Rough figures, taken from calculations and perturbed at random

alpha-Al2O3 (R-3c), C on O's site next to Ga on Al's site by approximate hybrid DFT (HSE06) → (2+/0) defect level above the top of the valence band 3.1 eV